Hf₅Ti₂MnNb₄ (#123)
functional: ML-r²SCAN
resistivity ρ at 300 K: 84 uOhm cm

amorphous Al₂O₃-La₂O₃-MgO-SiO₂ (molar ratio 31.8:23.3:34.1:10.9)
functional: ML-r²SCAN
remark: a learned potential made the glass
estimated electronic gap counting tail states: 4.1 eV

NaHF₂ (sodium bifluoride) (#140)
functional: ML-r²SCAN
electronic part of the relative permittivity (ε_el): 1.9

CaP₂O₆ (calcium metaphosphate) (#53), neutral Ca-site vacancy, in the calcium-rich limit
functional: ML-r²SCAN
defect formation energy: 13.2 eV

PdSc2TeO6 (P21/c)
functional: ML-r2SCAN+U
shear modulus G: 62 GPa

orthorhombic CaTiO₃(010)/tetragonal CaHI(001) heterojunction
functional: ML-r2SCAN+rVV10 with HSE06 band edges
valence band offset E_v(CaTiO₃) − E_v(CaHI): 0.0 eV

Sr₂Bi₂O₅ (#14)
functional: ML-r²SCAN
average electron effective mass: 0.6 m₀

CuMg2GaS4 (I-42m)
functional: ML-r2SCAN+rVV10
isotope-pure κ_ph at T = 300 K, averaged over directions (BTE, r2SCAN): 7 W/(m·K)

Al₈AsP₇ (#216)
functional: ML-DD-RSH-CAM with spin-orbit coupling
estimated band gap: 2.3 eV

SiAs₄S₄ (#82), As–Si exchange defect, charge: 0
functional: ML-r2SCAN+rVV10
defect formation energy E_form of a closely spaced antisite pair: 1.7 eV

Rb2CdO2 (Immm)
functional: ML-HSE
electronic part of the relative permittivity (ε_el): 3.2

Nb in Ti at 650 K
functional: ML-r²SCAN
free energy of grain boundary segregation: -0.3 eV